Machine-learning estimates for possibly hypothetical materials (not first-principles results)

According to ML-r2SCAN with HSE06's shift, amorphous Sb31Ge19W37As13 (remark: a learned potential made the glass; this method failed a lab check) has a predicted Tauc gap of 1.59 eV.
According to ML-r2SCAN+U, Ag23 Cs1 Ni7 Sc1 U48 in P1 has a formation energy per atom of -0.01 eV per atom.
According to ML-DFT-r2SCAN, a neutral Zn vacancy (V_Zn) in B3 Nb4 Zn1 in P6₃/mmc (Zn-rich) has a defect formation enthalpy ΔH_f of 2.15 eV.
At the ML-DFT-r2SCAN level, K2SrCaBe2Al2S8 in P4bm shows a static dielectric constant κ of 10.1.